Surrogate-model predictions

TiAl(101) on N-ended Ta2N(0001) (ε-Fe2N structure) was studied in estimated r²SCAN+rVV10 (remark: this method has passed no lab check, and failed one on pairs that react), where its W_sep equals 3.7 J/m2.
Within estimated r²SCAN+rVV10, Fm-3m MgS(100) on Pnma SrHfO3(101) is found to have a W_sep of 0.9 J/m2.
F-43m ScAuSn(110) on C2/m Ga2O3(100) was studied in estimated r²SCAN+rVV10, where its W_sep equals 0.9 J/m2.
the W-terminated WC (0001) (tungsten carbide type)–Ce (111) interface was studied in estimated r²SCAN+rVV10 (remark: this method has passed no lab check, and failed one on pairs that react), where its W_sep equals 3.6 J/m2.
Within estimated r²SCAN+rVV10, I4/mcm Nb5Si3(100) on P63/mmc Zr(10-11) is found to have a W_sep of 3.8 J/m2.
Within estimated r²SCAN+rVV10, Fddd RuAl2(111) on I4/mmm Sr4As2O(001) is found to have a W_sep of 1.4 J/m2.
Within estimated r²SCAN+rVV10, delafossite PtCoO₂ (01-12) grown on tetragonal AgLaOS (001) (remark: this method failed a lab check: work of separation) is found to have a W_sep of 1.1 J/m2.
Fm-3m MnS(100) on Fm-3m NaCl(100) was studied in estimated r²SCAN+rVV10, where its W_sep equals 0.3 J/m2.
Within estimated r²SCAN+rVV10, the PbF₂ (110) (fluorite type)–Pd (001) interface (remark: this method failed a lab check: a work of adhesion's change between two substrates) is found to have a W_sep of 0.8 J/m2.
Within estimated r²SCAN+rVV10, P-6m2 NbN(10-10) on R-3 CaSnO3(01-12) (remark: this method failed a lab check: work of separation) is found to have a W_sep of 1.5 J/m2.
cubic Ir (111) grown on cubic CaS (100) was studied in estimated r²SCAN+rVV10 (remark: this method failed a lab check: work of separation), where its W_sep equals 1.4 J/m2.
fcc Ni (110) grown on hexagonal Zr₅Si₃ (10-10) was studied in estimated r²SCAN+rVV10, where its W_sep equals 4.3 J/m2.
C2/m Nb2Se(100) on Pnma Ca3SiO(100) was studied in estimated r²SCAN+rVV10 (remark: this method failed a lab check: work of separation), where its W_sep equals 1.1 J/m2.
cubic Cu₃Au (111) grown on rhombohedral Ba₃Nb₂O₈ (0001) was studied in estimated r²SCAN+rVV10 (remark: this method failed a lab check: work of separation), where its W_sep equals 0.4 J/m2.
Within estimated r²SCAN+rVV10, fcc Cu (111) grown on cubic BeSe (100) (remark: this method failed a lab check: work of separation) is found to have a W_sep of 1.3 J/m2.
tetragonal FePt (100) grown on tetragonal TiAl (101) was studied in estimated r²SCAN+rVV10, where its W_sep equals 4.5 J/m2.
P63/mmc Cr2AlC(0001) on Pna21 BeSiN2(100) was studied in estimated r²SCAN+rVV10 (remark: this method failed a lab check: work of separation), where its W_sep equals 3.9 J/m2.
Within estimated r²SCAN+rVV10, fcc Pt (100) grown on tetragonal Mo₂B (211) is found to have a W_sep of 5.2 J/m2.
Within estimated r²SCAN+rVV10, P-4m2 AlGaAs2(001) [zincblende (100)] on P4/mbm KAlF4(001) is found to have a W_sep of 0.2 J/m2.
Within estimated r²SCAN+rVV10, Pm-3m LaB6(111) on Fm-3m Th(111) is found to have a W_sep of 2.3 J/m2.
fcc Cu (110) grown on cubic NdSe (100) was studied in estimated r²SCAN+rVV10, where its W_sep equals 1.7 J/m2.
tetragonal Rb₂CaH₄ (001) grown on cubic CaS (100) was studied in estimated r²SCAN+rVV10, where its W_sep equals 0.2 J/m2.
fluorite-type NiSi₂ (110) grown on TiO₂ (101) (I4₁/amd) was studied in estimated r²SCAN+rVV10 (remark: this method failed a lab check: work of separation), where its W_sep equals 0.7 J/m2.
tetragonal TeO₂ (100) grown on orthorhombic Ag₂BaSnSe₄ (001) was studied in estimated r²SCAN+rVV10, where its W_sep equals 0.3 J/m2.